TbPdCuZn (space group R3m, #160) | ML-r2SCAN | hydrostatic bulk modulus: 93 GPa
Y$_3$Cd$_2$CrS$_8$ (space group R-3m, #166) | ML-r2SCAN shifted to the HSE06 gap | refractive index at 589 nm (across c): 2.62
CeBiO$_3$ (space group P2$_1$/c, #14) | ML-r2SCAN+U | distance to the next conduction band of its spin: 0.04 eV
KMg7Be7IrSe16 (space group R3m), at 300 K | ML-r2SCAN+rVV10 | median speed (heat carriers): 2.18 km/s
SrS$_3$ (strontium trisulfide) (space group Aea2, #41), nitrogen replacing sulfur | ML-DD-RSH-CAM (remark: further charges may be stable) | transition level below conduction band (0/-1): 0.88 eV
Al$_{0.375}$In$_{0.625}$P/In$_{0.25}$Al$_{0.1875}$Ga$_{0.5625}$As heterojunction on InP(001) | ML-HSE06+SOC | predicted first layer's gap: 1.90 eV
Mn$_3$ZrO$_8$ (space group R-3m, #166), for T = 300 K | ML-r2SCAN+U+rVV10 | lattice thermal conductivity: 24.4 W/(m K)
NiTiTaO$_6$ (space group P4$_2$nm, #102), for T = 300 K | ML-r2SCAN+U | median speed (heat carriers): 3.20 km/s